Surrogate-model predictions

With ML-predicted HSE06, we obtain for substitutional Be on the In site and C at a site normally held by O side by side in bixbyite In2O3 a binding energy (positive if they attract) (Fermi level at mid-gap) of 4.24 eV.
With ML-predicted HSE06, we obtain for a nearest-neighbor pair of a C atom occupying a N site and As at a B site in h-BN (P63/mmc) a binding energy for As_B(0) + C_N(-1) → As_B–C_N(-1) of 0.92 eV.